Estimates for ideal, clean interfaces

crystal; method; remark; work of separation [J/m²]
defect chalcopyrite ZnIn₂Se₄(100)/tetragonal GeO₂(100); estimated r2SCAN+rVV10; -; 0.18
TiSi₂(021) (Cmcm)/cubic C(110); estimated r2SCAN+rVV10; this method failed a lab check: work of separation; 3.58
cubic TlBr(110)/cubic RuSi(110); estimated r2SCAN+rVV10; -; 0.72
orthorhombic CaZrO₃(010)/monoclinic NdS₂(010); estimated r2SCAN+rVV10; -; 1.18
FeB-type ZrGe(001)/tetragonal ZrH₂(101); estimated r2SCAN+rVV10; -; 1.86
Ta(110) on top of LiAlO₂(100); estimated r2SCAN+rVV10; this method failed a lab check: a work of adhesion's change between two substrates; 1.21
Co(0001) on top of CoSi₂(110); estimated r2SCAN+rVV10; this method has passed no lab check, and failed one on pairs that react; 4.3
R-3c LaCuO3(11-20) on Pnma LaRhO3(100); estimated r2SCAN+rVV10; this method failed a lab check: work of separation; 3.23
Pd(001) on top of NaTaO₃(010); estimated r2SCAN+rVV10; this method failed a lab check: a work of adhesion's change between two substrates; 0.79
CuAu(101) on top of baddeleyite-type ZrO₂(1̄11); estimated r2SCAN+rVV10; this method failed a lab check: a work of adhesion's change between two substrates; 0.86
orthorhombic LaRh(111)/cubic GaAs(100); estimated r2SCAN+rVV10; this method failed a lab check: work of separation; 2.15
fcc Cu(110)/orthorhombic Sr₂PdO₃(001); estimated r2SCAN+rVV10; this method failed a lab check: work of separation; 1.38
tetragonal TiH₂(112)/tetragonal PbClF(001); estimated r2SCAN+rVV10; this method failed a lab check: work of separation; 0.61
Fm-3m YPo(100) on I41/amd Mo2N(001); estimated r2SCAN+rVV10; -; 1.55
Ru(0001) on Li2SiO3(100) (lithium metasilicate structure); estimated r2SCAN+rVV10; this method failed a lab check: a work of adhesion's change between two substrates; 0.71
TiSi₂(111) (Fddd)/monoclinic CoGe(100); estimated r2SCAN+rVV10; -; 2.76
CsCl-type TmTl(100)/tetragonal ZnSnAs₂(100); estimated r2SCAN+rVV10; this method failed a lab check: work of separation; 2.61
rhombohedral Ti₂O₃(0001)/fcc Cu(110); estimated r2SCAN+rVV10; -; 1.99
P-3m1 Ni2In3(01-11) on Pm-3m BaSnO3(110); estimated r2SCAN+rVV10; this method failed a lab check: work of separation; 1.24
Pt(001) on top of LiF(110); estimated r2SCAN+rVV10; this method failed a lab check: a work of adhesion's change between two substrates; 0.6
trigonal CaI₂(0001)/hexagonal SrP(101̄0); estimated r2SCAN+rVV10; -; 0.29
trigonal Ta₂C(011̄1)/cubic TiPtSn(110); estimated r2SCAN+rVV10; this method failed a lab check: work of separation; 3.11
Pnma PtGe(001) on P-3m1 SrMg2Sb2(10-11); estimated r2SCAN+rVV10; this method failed a lab check: work of separation; 1
pyrochlore Bi₂Ru₂O₇(111)/rhombohedral Sb₂Te₂Se(0001); estimated r2SCAN+rVV10; this method failed a lab check: work of separation; 0.52
cubic Yb(111)/B2 YAg(111); estimated r2SCAN+rVV10; -; 1.81
WC-type MoP(0001)/orthorhombic Ca₂SnO₄(010); estimated r2SCAN+rVV10; this method failed a lab check: work of separation; 3.65
hexagonal WN(101̄0)/tetragonal BaCu₂O₂(100); estimated r2SCAN+rVV10; this method failed a lab check: work of separation; 0.95
rhombohedral Sb(011̄5)/bcc Mo(100); estimated r2SCAN+rVV10; -; 3.24
orthorhombic Mo₂C(010)/orthorhombic TiSi(210); estimated r2SCAN+rVV10; -; 4.12
L12 CuAu₃(110)/hexagonal LiPd(101̄0); estimated r2SCAN+rVV10; -; 3.01
orthorhombic NiGe(011)/TaN(101̄0) (P6̄2m); estimated r2SCAN+rVV10; -; 3.24
tetragonal TaAs(001)/tetragonal MgF₂(110); estimated r2SCAN+rVV10; this method failed a lab check: work of separation; 0.82